- Sc2O3 (Ia-3), F on O's site, in the growth that favours it most: ML-r²SCAN with HSE06 band edges (remark: further charges may be stable) formation energy (EF = Eg/2) -1.6 eV
- La2PtSn2 (C2/m): ML-r2SCAN unscreened plasma frequency 2.1 eV
- CoFeTe2 (Aem2), 300 K: ML-r²SCAN+rVV10 lattice thermal conductivity κl in the absence of isotopic disorder 4 W m⁻¹ K⁻¹
- NiP2O6 (P-1), neutral Ni vacancy, Ni-rich: ML-r²SCAN+U formation enthalpy 6.5 eV
- rhombohedral InGaZnO4(11-20) on top of HfO2(001) [Pbca]: ML-r²SCAN+rVV10 (remark: this method failed a lab check) work of interfacial separation 1.7 J m⁻²
- Pd(001)/wolframite-type MgWO4(−111): ML-r²SCAN+rVV10 (remark: this method failed a lab check) work of separation (WoS) 0.9 J m⁻²
- CaSc2Zn (Cmcm), Zn_Sc–Sc_Zn double antisite, charge: 0: ML-r2SCAN antisite pair formation energy (nearby sites) 1.1 eV
- Cs2Rb4Na6Ce3S12 (Pc): ML-r²SCAN+rVV10 hole effective mass mh* 4 m_e
- La3AgSnS7 (P63), Ag migration by the interstitial mechanism, charge: 1, path: the easiest: ML-HSE06 on a learned potential's paths barrier height for migration 0.3 eV
- NiRh3(001) (Cmcm): ML-r2SCAN ΔE_ads(OH) at the r²SCAN level -0.2 eV
- antiperovskite Ti3InN(111) on a sillenite Bi12GeO20(100) substrate: ML-r²SCAN+rVV10 with HSE06 band edges (remark: this method failed a lab check) n-type Schottky barrier 0.8 eV
- cubic Li3Sb(100)/tetragonal LaOCl(001) heterojunction: ML-r²SCAN+rVV10 with HSE06 band edges valence-band offset (film minus the substrate) 5.0 eV
- RhZn2 (Fd-3m), (111) surface: ML-r2SCAN specific surface energy 1.5 J m⁻²
- Ba3P2S8 (P2_1/c), Vac(Ba) center: ML-HSE06 (remark: further charges may be stable) transition level ε(0/1-) measured from the VBM 0.7 eV
- Y3Sc2Pt3 (P6_3/mcm): ML-r2SCAN shear modulus 22 GPa
- amorphous Dy0.8Hf0.2O1.6 on GaN: ML-r²SCAN with hybrid band edges (remark: a learned potential made the glass; this method failed a lab check; 4f levels left out) electron barrier height 1.4 eV
- Cu3Au(111) on Sc-ended ScB2(0001) (aluminium diboride structure): ML-r²SCAN+rVV10 (remark: this method failed a lab check) work of separation (WoS) 3.5 J m⁻²
- amorphous W41Ti12B47 (at.%): ML-r2SCAN (remark: a learned potential made the glass) ρ 12.5 g/cm^3
- Y3RuO7 (Cmc21), Y and Ru on each other's sites, charge: 0: ML-r2SCAN antisite pair formation energy (nearby sites) 2.1 eV
- Nb2Cr3Si3 (Amm2): ML-r2SCAN bulk elastic modulus 150 GPa
- amorphous Ga2O3–ZrO2 (61.3 mol% Ga2O3, 38.7 mol% ZrO2): ML-r²SCAN+rVV10 (remark: a learned potential made the glass) ρ 5.3 g/cm^3
- monolayer HfSe2 on 1T-TaS2: ML-r²SCAN+rVV10 with HSE06 band edges (remark: this method failed a lab check) n-type Schottky barrier 0.5 eV
- C8H10K2O10 (P2_1/c): ML-r²SCAN+rVV10 average electron effective mass 7 m_e
- C24H30Sm2O18V6 (P-1): ML-r²SCAN+rVV10 hole effective mass mh* 21 m_e
- amorphous Ga47Ag28Sn6Te19 (at.%): ML-r²SCAN+rVV10 (remark: a learned potential made the glass) formation energy E_f 0.1 eV atom⁻¹
- Bi2O3 (P-42_1c), Li(i) center, at the chemical potential limit most favorable to the defect: ML-r²SCAN with HSE06 band edges (remark: further charges may be stable) formation energy (EF = Eg/2) -0.1 eV
- Mg2SiO4 (I-4), (100) surface: ML-r²SCAN+rVV10 valence band maximum below the vacuum level 7.0 eV
- KLiY2S4 (Cmm2): ML-r2SCAN average electron effective mass 0.6 m_e
- ZrSi2N4(10-10) (P6_122), from the bulk band edges: ML-r2SCAN valence band maximum below the vacuum level 5.4 eV
- CaMgFe2O5 (Cmce): ML-r2SCAN shear modulus 78 GPa
- RbGaS2 (C2/c): ML-r2SCAN (remark: without LO-TO splitting) highest-frequency Γ mode without LO–TO splitting 392 cm⁻¹
- La3GaN4 (Cm), (31-3) surface: ML-r2SCAN specific surface energy 0.8 J m⁻²